# ML estimates for possibly hypothetical materials

CrSiAsO (P4/nmm), (100) surface | ML-r²SCAN+rVV10 | WF 4.6 eV